Estimates from a network trained on simulations for real and hypothetical materials.

- tetragonal CaAg16Mg7Ge8O32 in I-4: ML-r2SCAN shifted to the HSE06 gap refractive index for 589 nm light polarised parallel to the c-axis 2.0